Estimated by a model fitted to DFT

Calculations on Im-3m Cr(100) on Pnma Ru4Si3(001) with ML-predicted r2SCAN+rVV10 yield a work of separation of 4.1 J/m^2.
Calculations on P4/mbm Hf3Si2(100) on R-3m BaTiF6(10-10) with ML-predicted r2SCAN+rVV10 (remark: this method failed a lab check: work of separation) yield a work of separation of 1.51 J/m^2.
With ML-predicted r2SCAN+rVV10, we obtain for the YSi(001)/YPt<sub>3</sub>(111) interface a work of separation of 2.94 J/m^2.
Calculations on P63/mmc Hf2S(10-12) on Fm-3m KBr(100) with ML-predicted r2SCAN+rVV10 (remark: this method failed a lab check: work of separation) yield a work of separation of 0.59 J/m^2.
With ML-predicted r2SCAN+rVV10, we obtain for the MnF<sub>2</sub>(100)/KAuO<sub>2</sub>(010) interface a work of separation of 0.25 J/m^2.
With ML-predicted r2SCAN+rVV10, we obtain for the TaSb<sub>2</sub>(10-1)/Ti<sub>3</sub>SiC<sub>2</sub>(0001) interface a work of separation of 2.83 J/m^2.
Calculations on the Ru(10-11)/InBi(001) interface with ML-predicted r2SCAN+rVV10 yield a work of separation of 2.51 J/m^2.
Calculations on P-62m Pt2Ge(11-21) on I41/amd TiO2(101) with ML-predicted r2SCAN+rVV10 (remark: this method failed a lab check: work of separation) yield a work of separation of 0.88 J/m^2.
With ML-predicted r2SCAN+rVV10, we obtain for the TlInTe<sub>2</sub>(110)/Sc<sub>2</sub>Te<sub>3</sub>(001) interface a work of separation of 0.67 J/m^2.
With ML-predicted r2SCAN+rVV10, we obtain for the TiGa<sub>3</sub>(101)/GdTaO<sub>4</sub>(010) interface (remark: this method failed a lab check: work of separation) a work of separation of 1.2 J/m^2.
Calculations on Cmcm TiSi2(010) on Fm-3m LaBi(100) with ML-predicted r2SCAN+rVV10 yield a work of separation of 1.44 J/m^2.
Calculations on the V<sub>8</sub>N(100)/ScNbO<sub>4</sub>(110) interface with ML-predicted r2SCAN+rVV10 (remark: this method failed a lab check: work of separation) yield a work of separation of 2.21 J/m^2.